According to ML-r2SCAN meta-GGA, TaIn2Al3 intermetallic (P-4m2, no. 115) has a unscreened plasma energy of free electrons of 3.8 eV.

At the ML-r2SCAN meta-GGA level, Zr6SnBi2 (P-62m) shows a unscreened plasma energy of free electrons of 1.7 eV.

At the ML-r2SCAN meta-GGA level, the uranium nickel carbide UNiC2 (P4/nmm, no. 129) shows a unscreened plasma energy of free electrons of 1.8 eV.

At the ML-r2SCAN meta-GGA level, YSc5Ni4 (P4/mmm) shows a unscreened plasma energy of free electrons of 4.7 eV.